{"formula": "ScIr2 on CdTe(001)", "xc": "ML-r²SCAN with HSE06 band edges", "remark": "this method failed a lab check", "n-type Schottky barrier height [eV]": 0.3}
{"formula": "Zr2Si on AlGaAs2(110)", "xc": "ML-r²SCAN with HSE06 band edges", "remark": "this method failed a lab check", "n-type Schottky barrier height [eV]": 0.7}
{"formula": "TaRu on InGaP2(001)", "xc": "ML-r²SCAN with HSE06 band edges", "remark": "this method failed a lab check", "n-type Schottky barrier height [eV]": 0.8}
{"formula": "Y2C on top of Ge(001)", "xc": "ML-r²SCAN with HSE06 band edges", "remark": "this method failed a lab check", "n-type Schottky barrier height [eV]": 0.2}
{"formula": "ScNiSi on top of 4H-SiC(0001)", "xc": "ML-r²SCAN with HSE06 band edges", "remark": "this method failed a lab check", "n-type Schottky barrier height [eV]": 1.3}
{"formula": "Mg5Ga2 on top of GaN(10-10)", "xc": "ML-r²SCAN with HSE06 band edges", "remark": "this method failed a lab check", "n-type Schottky barrier height [eV]": 1.1}
{"formula": "CaAg on top of β-Ga2O3(001)", "xc": "ML-r²SCAN with HSE06 band edges", "remark": "this method failed a lab check", "n-type Schottky barrier height [eV]": -0.1}
{"formula": "NiB on top of InGaAs2(001)", "xc": "ML-r²SCAN with HSE06 band edges", "remark": "this method failed a lab check", "n-type Schottky barrier height [eV]": 0.0}
{"formula": "Cu2Sb on top of AlGaN2(000-1)", "xc": "ML-r²SCAN with HSE06 band edges", "remark": "this method failed a lab check", "n-type Schottky barrier height [eV]": 2.5}
{"formula": "PdIn on top of AlN(10-10)", "xc": "ML-r²SCAN with HSE06 band edges", "remark": "this method failed a lab check", "n-type Schottky barrier height [eV]": 3.1}
{"formula": "W2B on InAlAs2(001)", "xc": "ML-r²SCAN with HSE06 band edges", "remark": "this method failed a lab check", "n-type Schottky barrier height [eV]": 0.6}
{"formula": "YPt3 on top of O-terminated diamond(001)", "xc": "ML-r²SCAN with HSE06 band edges", "remark": "this method failed a lab check", "n-type Schottky barrier height [eV]": 3.8}